A fitted model's guesses for materials that may not exist (not first-principles results)

Task: estimate the ML-r2SCAN result for a neutral In-site vacancy ($\mathrm{V_{In}}$) in tetragonal K$_2$InBS$_4$ (space group I$\bar{4}$, tetragonal) (In-rich regime).
Answer: defect formation enthalpy ΔH$_f$ 3.9 eV

Task: estimate the ML-RPBE result for the orthorhombic La$_2$Y$_2$MgO$_7$(001) surface (space group Immm, orthorhombic).
Answer: RPBE-calculated nitrogen adsorption energy ΔE_N* 1.9 eV